ordered Hg₀.₅Cd₀.₅S in R3m was studied in ML-r2SCAN+rVV10, where its average electron effective mass equals 0.08 m0.
Within ML-r2SCAN with hybrid band edges, Y₀.₈Zr₀.₂O₁.₆ on germanium (remark: a learned potential made the glass; this method failed a lab check) is found to have a conduction-edge offset (Y₀.₈Zr₀.₂O₁.₆ relative to Ge) of 2.5 eV.